{"formula": "V9TeH11NO2", "sg": "Pm, no. 6", "xc": "ML-r2SCAN+rVV10", "formation energy [eV per atom]": -0.61}
{"formula": "amorphous Ge26In19Sb21Ga34", "xc": "ML-r2SCAN+rVV10", "remark": "a learned potential made the glass", "Young's modulus [GPa]": 56}
{"formula": "NiY3", "sg": "Pnma, no. 62", "xc": "ML-r2SCAN", "bulk modulus [GPa]": 50.9}
{"formula": "La (001)/GaN (10−10) interface", "xc": "ML-r2SCAN+rVV10 with HSE06 band edges", "electron barrier [eV]": 1.00}
{"formula": "Ca2ZrTiGe2O10", "sg": "P-1", "xc": "ML-r2SCAN", "electronic permittivity by r2SCAN": 3.95}
{"formula": "RhBrI2", "sg": "C2/m", "xc": "ML-r2SCAN+rVV10", "predicted band gap [eV]": 1.11}
{"formula": "Mg5Zn6PtN", "sg": "F-43m", "xc": "ML-r2SCAN", "predicted band gap [eV]": 0.00}
{"formula": "RuSc4Sb", "sg": "P4/mmm, no. 123", "case": "Sc/Ru site exchange, charge: 0", "xc": "ML-r2SCAN", "energy to exchange two nearby atoms [eV]": 2.08}
{"formula": "ZrSiTe–ML h-BN interface", "xc": "ML-r2SCAN+rVV10 with HSE06 band edges", "remark": "this method failed a lab check", "electron barrier [eV]": 3.74}
{"formula": "Ho3O2Se", "sg": "P-3m1, no. 164", "xc": "ML-HSE06", "remark": "4f levels left out", "predicted band gap [eV]": 0.00}
{"formula": "Sn2GaPt9", "sg": "P4/mmm, no. 123", "xc": "ML-r2SCAN", "plasma frequency [eV]": 2.26}
{"formula": "a-SiO2/(Be,Sr)O_x/a-HfO2 (Be:Sr = 75:25 in the interlayer)", "xc": "ML-r2SCAN", "remark": "a learned potential made the glass; this method failed a lab check; the HfO2 is largely crystalline", "threshold shift [V]": -0.315}
{"formula": "Cs2NaMoF6", "sg": "C2/m", "xc": "ML-HSE06", "electronic permittivity": 2.28}
{"formula": "Rb2PtC2 (10-10) covered by hexagonal Co (10-10)", "xc": "ML-r2SCAN+rVV10", "remark": "this method failed a lab check", "work of separation [J/m²]": 0.68}
{"formula": "MgS/In0.5625Al0.4375As interface, pseudomorphic on InP(001)", "xc": "ML-HSE06 + SOC", "remark": "this method failed a lab check", "electron barrier from the first layer into the second [eV]": -0.67}
{"formula": "Co20Hf3B6", "sg": "Fm-3m, no. 225", "case": "(311) face", "xc": "ML-r2SCAN", "surface energy [J/m²]": 2.75}